{"formula": "amorphous Si73B27 oxynitride with 76% N", "xc": "ML-r2SCAN+rVV10", "remark": "a learned potential made the glass", "elastic modulus (E) [GPa]": 196}
{"formula": "a-In₂O₃-SnO₂-Ga₂O₃-SiO₂ (molar ratio 37.9:27.3:13.6:21.2)", "xc": "ML-r2SCAN+rVV10", "remark": "a learned potential made the glass", "elastic modulus (E) [GPa]": 106}
{"formula": "a-SnO₂-TiO₂ (molar ratio 59:41)", "xc": "ML-r2SCAN+rVV10", "remark": "a learned potential made the glass", "elastic modulus (E) [GPa]": 125}
{"formula": "a-Al₂O₃-Lu₂O₃-SiO₂ (molar ratio 70.4:14.8:14.8)", "xc": "ML-r2SCAN+rVV10", "remark": "a learned potential made the glass", "elastic modulus (E) [GPa]": 136}
{"formula": "amorphous Fe51Co25Nb15Zr9", "xc": "ML-DFT (r2SCAN)", "remark": "a learned potential made the glass; the modulus is about 15% above a fully relaxed glass's", "elastic modulus (E) [GPa]": 135}
{"formula": "a-Al₂O₃-Nb₂O₅-TiO₂ (molar ratio 56.5:17.4:26.1)", "xc": "ML-r2SCAN+rVV10", "remark": "a learned potential made the glass", "elastic modulus (E) [GPa]": 138}
{"formula": "amorphous Zn62Si19Sn19 oxide", "xc": "ML-r2SCAN+rVV10", "remark": "a learned potential made the glass", "elastic modulus (E) [GPa]": 97}
{"formula": "amorphous HfO₂-doped GeO₂ (18 mol% HfO₂)", "xc": "ML-r2SCAN+rVV10", "remark": "a learned potential made the glass", "elastic modulus (E) [GPa]": 57}
{"formula": "a-La₀.₅₆Si₀.₂₄Hf₀.₂O₀.₆₉N₀.₆₉", "xc": "ML-r2SCAN+rVV10", "remark": "a learned potential made the glass", "elastic modulus (E) [GPa]": 95}
{"formula": "amorphous Fe49Ni26B25", "xc": "ML-DFT (r2SCAN)", "remark": "a learned potential made the glass; the modulus is about 15% above a fully relaxed glass's", "elastic modulus (E) [GPa]": 171}
{"formula": "amorphous Fe₅₈B₂₃Co₁₉ alloy", "xc": "ML-DFT (r2SCAN)", "remark": "a learned potential made the glass; the modulus is about 15% above a fully relaxed glass's", "elastic modulus (E) [GPa]": 184}
{"formula": "amorphous Ti80Lu20 oxide", "xc": "ML-r2SCAN+rVV10", "remark": "a learned potential made the glass", "elastic modulus (E) [GPa]": 123}
{"formula": "amorphous Ta40Zr40Te20 oxide", "xc": "ML-r2SCAN+rVV10", "remark": "a learned potential made the glass", "elastic modulus (E) [GPa]": 91}
{"formula": "amorphous Ni₇₄Co₁₆Nb₁₀ alloy", "xc": "ML-DFT (r2SCAN)", "remark": "a learned potential made the glass; the modulus is about 15% above a fully relaxed glass's", "elastic modulus (E) [GPa]": 138}
{"formula": "a-WO₃-Ta₂O₅-La₂O₃ (molar ratio 84.4:11:4.6)", "xc": "ML-r2SCAN+rVV10", "remark": "a learned potential made the glass", "elastic modulus (E) [GPa]": 42.3}
{"formula": "a-Se₄₅Te₃₂As₂₃", "xc": "ML-r2SCAN+rVV10", "remark": "a learned potential made the glass", "elastic modulus (E) [GPa]": 16.2}